Approximate values from a learned model for known or invented materials (not calculations):

1. Se3TeZn4 (space group R3m, no. 160): ML-HSE06 estimated min. direct gap (incl. SOC) 1.26 eV
2. Br6CeCl4K2LiSb (space group C2/m, no. 12): ML-HSE06 estimated min. direct gap (incl. SOC) 1.66 eV
3. As2Ca2Mg (space group P-3m1, no. 164): ML-r2SCAN+rVV10 estimated min. direct gap (incl. SOC) 1.85 eV
4. CsHfNaSe3 (space group Cmcm, no. 63): ML-r2SCAN+rVV10 estimated min. direct gap (incl. SOC) 1.92 eV
5. Ca2OTe (space group P4/mmm): ML-HSE06 estimated min. direct gap (incl. SOC) 2.49 eV
6. NaPRa (space group P-1, no. 2): ML-r2SCAN+rVV10 estimated min. direct gap (incl. SOC) 1.06 eV
7. Zn4Si2O7(OH)2 (space group Cm): ML-r²SCAN estimated min. direct gap (incl. SOC) 3.71 eV
8. Br6Na4Sn (space group R-3c, no. 167): ML-HSE06 estimated min. direct gap (incl. SOC) 3.74 eV
9. Ca2ClO4V (space group Pbcm, no. 57): ML-HSE06 estimated min. direct gap (incl. SOC) 5.03 eV
10. F9MoOSb (space group P21/c, no. 14): ML-HSE06 estimated min. direct gap (incl. SOC) 5.65 eV
11. F5NaTl4 (space group I4/m, no. 87): ML-r²SCAN estimated min. direct gap (incl. SOC) 2.94 eV
12. Al2BaO6Zr (space group C2/c, no. 15): ML-r²SCAN estimated min. direct gap (incl. SOC) 4.97 eV
13. HO5Rb5Si (space group C2/m, no. 12): ML-r²SCAN estimated min. direct gap (incl. SOC) 3.37 eV
14. SSn2Te (space group C2, no. 5): ML-HSE06 estimated min. direct gap (incl. SOC) 0.93 eV
15. O5PPa (space group P2221, no. 17): ML-HSE06 estimated min. direct gap (incl. SOC) 4.58 eV
16. C3H10I3ClO3Pb (space group C2, no. 5): ML-HSE06 estimated min. direct gap (incl. SOC) 2.66 eV